{"compound": "V2Bi11As3P6", "space_group": "P42/mmc", "method": "ML-hybrid DFT (HSE06)", "predicted VBM–CBM gap [eV]": 0.00}
{"compound": "AgScO2", "space_group": "R-3m", "system": "O vacancy", "method": "ML-hybrid DFT (HSE06)", "remark": "further charges may be stable", "transition level ε(1+/0) measured from the VBM [eV]": 1.64}
{"compound": "BaSnxTi1−xO3 (x = 0.25)/NaSbO3, pseudomorphic on SrTiO3(001)", "method": "an ML model of a dielectric-dependent hybrid+SOC", "remark": "this method failed a lab check", "valence band step from the second layer to the first layer [eV]": 0.82}
{"compound": "KTaO3/CaxPb1−xSnO3 (x = 0.5), pseudomorphic on LaAlO3(001)", "method": "an ML model of a dielectric-dependent hybrid+SOC", "remark": "this method failed a lab check", "valence band step from the second layer to the first layer [eV]": -1.23}
{"compound": "Ca6Ga3O(110) slab", "space_group": "Cmc21", "method": "ML-r²SCAN+rVV10", "γ_surf [J/m²]": 0.73}
{"compound": "amorphous Nb17S58Sb17Te8", "method": "ML-r²SCAN+rVV10", "remark": "a learned potential made the glass", "ΔEf [eV per atom]": -0.43}
{"compound": "I4/mmm MoSi2(110) on Pnma MoO3(100)", "method": "ML-r²SCAN+rVV10", "remark": "this method failed a lab check", "interface separation energy [J/m²]": 1.25}
{"compound": "RuO2 (110)/ML WSe2 contact", "method": "ML-r²SCAN+rVV10", "unrelaxed work of separation W_sep [J/m²]": 0.42}
{"compound": "Td-WTe2 (001) on columbite MgNb2O6 (010)", "method": "ML-r²SCAN+rVV10 with HSE06 band edges", "remark": "this method failed a lab check", "φBn [eV]": 1.71}
{"compound": "Ca8PdAu4", "space_group": "R-3m", "system": "(10-11) surface", "method": "ML-RPBE", "ΔE_ads(OH) at the RPBE level [eV]": -1.95}
{"compound": "amorphous yttrium aluminum hafnium oxynitride (Al/(Y+Al+Hf) = 0.35, Hf/(Y+Al+Hf) = 0.28, N/(N+O) = 0.44)", "method": "ML-r²SCAN with HSE06's shift", "remark": "a learned potential made the glass; this method failed a lab check", "predicted Tauc optical gap [eV]": 3.68}
{"compound": "H-terminated diamond (111) contacted by Zr2Rh", "method": "ML-r²SCAN with HSE06 band edges", "remark": "this method failed a lab check", "φBn [eV]": 4.13}
{"compound": "CsAg2BTe3", "space_group": "Pnma", "system": "absolute temperature 300 K", "method": "ML-DFT (r2SCAN)", "monoisotopic lattice thermal conductivity [W m⁻¹ K⁻¹]": 0.263}
{"compound": "BeTe (110) contacted by Gd3Si5", "method": "ML-r²SCAN with HSE06 band edges", "remark": "this method failed a lab check; 4f levels left out", "φBn [eV]": 1.66}
{"compound": "ZnV(110) slab", "space_group": "Cmmm", "method": "ML-DFT (r2SCAN)", "γ_surf [J/m²]": 1.86}
{"compound": "ordered MnAs0.25Sb0.75", "space_group": "P-6m2", "method": "ML-DFT (r2SCAN)", "shear modulus [GPa]": 33.3}